{"compound": "MgNbCdFeO6", "space_group": "R3m", "method": "ML-r²SCAN+U", "remark": "without LO-TO splitting", "top zone-centre optical mode [cm⁻¹]": 799}